MgAs2Cl2 (P-3m1) was studied in ML-hybrid DFT (HSE06), where its electronic permittivity equals 4.9.

MgAl2SnN4 (I-42m) was studied in ML-DFT (r2SCAN), where its electronic permittivity by r2SCAN equals 4.9.

Zn2TeSe (P3m1) was studied in ML-hybrid DFT (HSE06), where its electronic permittivity equals 6.6.

Within ML-r2SCAN and r2SCAN+rVV10, CaCdZn2Se4 (I-42m) is found to have an electronic permittivity of 5.7.

Within ML-r2SCAN+U and HSE06, Mg$_3$InV$_{16}$O$_{36}$ (No. 79) is found to have an electronic permittivity of 4.2.

Within ML-hybrid DFT (HSE06), MnV$_2$As$_2$S$_2$O$_{15}$ (No. 15) is found to have an electronic permittivity of 3.4.

Within ML-hybrid DFT (HSE06), MgFeV$_4$O$_{12}$ (No. 5) is found to have an electronic permittivity of 3.9.

Within ML-hybrid DFT (HSE06), SrZrGe$_2$O$_7$ (No. 5) is found to have an electronic permittivity of 3.3.